Surrogate-model predictions

tetragonal PbTiO<sub>3</sub> (100) with a monoclinic PbTi<sub>3</sub>O<sub>7</sub> (001) overlayer by ML-predicted r2SCAN+rVV10 -> work of separation 1.45 J/m2
hexagonal La (0001) with a tetragonal TaRu (101) overlayer by ML-predicted r2SCAN+rVV10 -> work of separation 2.94 J/m2